Output of a DFT surrogate:

With ML-r2SCAN, we obtain for Nb2V3Ge in R-3m a mean imaginary part of the interband dielectric function from 800 to 2500 nm of 50.8.